A machine-learned model estimated all of the following values to approximate the stated functional; they are not calculations or measurements. Some random noise has been added.

For reference, the estimated HSE06 pair binding energy for the 1NN complex of substitutional As on the S site with one Ag atom adsorbed on the sheet in monolayer MoS2 (remark: all defects neutral) is 2.19 eV.
The interface segregation energy that estimated r2SCAN assigns to In on a host lattice site at the ZrAs/Si(111) interface (remark: an idealized interface) is -1.2 eV.
The best-site segregation energy (interface minus semiconductor interior) for an interface between Pd5B2 and Si(001) containing an interstitial Al atom (remark: an idealized interface), according to estimated r2SCAN, is -3.2 eV.
Entry for an interstitial Mn atom and one Cd atom in place of a host Si atom side by side in Si: estimated HSE06 binding energy (cost of moving the two defects far apart, all species neutral) = 2.4 eV.
Estimated r2SCAN+rVV10 | W(110) on WSi2(101) (molybdenum disilicide structure) with F impurities at 9.3e14 cm⁻² between them (remark: this method has passed no lab check, and failed one on pairs that react) | work of separation (relaxed, with the impurity staying on whichever surface gives the lower energy) | 0.78 J/m2
System: an overlayer of TiN(001) on ReB2(11-20) (rhenium diboride structure) with S at 6.2 atoms per nm² at the buried interface (remark: not checked against measurements); functional: estimated r2SCAN; interfacial work of separation (both surfaces relaxed, impurity retained by the one that binds it more strongly): about 0.7 J/m².
We consider the nearest-neighbour configuration of the P-on-Hf substitution and the Br-on-O substitution in HfO2 (P21/c), for which the estimated HSE06 binding energy (separated minus paired, all defects neutral) is about 1.5 eV.
The relaxed adhesion energy (work per area to split the interface, minimized over which surface keeps the impurity) obtained with estimated r2SCAN+rVV10 for a film of Ni(111) on Si3N4(0001) (β-silicon nitride structure) with N at 0.56 monolayer coverage at the interface (remark: this method failed its lab check) is 1.82 J/m².
